# A fitted model's guesses (not simulated directly)

Formula, Space group, Case, Functional, Remark, Result
Ga4H8Cl2IO3, "C2/c, #15", -, ML-r2SCAN+rVV10, without LO-TO splitting, highest zone-center phonon 3775 cm-1
Dy2Se2S, Pnma, -, ML-r2SCAN+rVV10, 4f levels left out, estimated band gap 0.74 eV
Mn-Rh-Al compound MnRh2Al3, "P-3m1, #164", (01-12) surface, ML-r²SCAN, -, work function 4.72 eV
CaBi2O4, P-1, "(012) surface, from the bulk band edges", ML-HSE, -, ionization potential 5.63 eV
CaYF5 (calcium yttrium fluoride), "C2/c, #15", F_i center, ML-r2SCAN with HSE06 band edges, further charges may be stable, transition level above valence band (+1/0) 0.83 eV
LaCu2/ZnO (000-1) contact, -, -, ML-r2SCAN with HSE06 band edges, this method failed a lab check, electron barrier -0.09 eV
P6_3/mmc WSe2 (0001)/P6_3mc ZnS (10-10) [4H polytype] heterojunction, -, -, ML-r2SCAN+rVV10 with HSE06 band edges, -, valence offset (film less substrate) 1.36 eV
Al2O3-Na2O glass (molar ratio 69:31), -, -, ML-r²SCAN, a learned potential made the glass, static dielectric constant 7.6
K2In2TeO3, "C2, #5", at 300 K, ML-r2SCAN+rVV10, -, isotopically pure lattice thermal conductivity 1.14 W/(m K)
ZnSeO3(H2O) homobilayer, -, -, ML-r2SCAN+rVV10, this method failed a lab check, work of separation 0.267 J/m²
Zr-Sc-Zn-Ga compound Zr4ScZnGa9, "Pmm2, #25", (010) surface, ML-r²SCAN, -, work function 4.05 eV
Os (10-10)/monolayer BiOI junction, -, -, ML-r2SCAN+rVV10, -, unrelaxed work of separation 0.83 J/m²
Nb3Rh/GaP (110) contact, -, -, ML-r²SCAN, -, interface energy 0.46 J/m²
P6_3/mmc Ta2GaC (0001) contact to R3m GeTe (11-20), -, -, ML-r2SCAN+rVV10 with HSE06 band edges, this method failed a lab check, electron barrier 0.37 eV
Sr2P2S6·10H2O, "P-1, #2", -, ML-r2SCAN+rVV10, -, shear modulus 10.4 GPa
GaZr4N3 (gallium zirconium nitride), "P6_3/mmc, #194", -, ML-r²SCAN, -, formation energy -1.63 eV/atom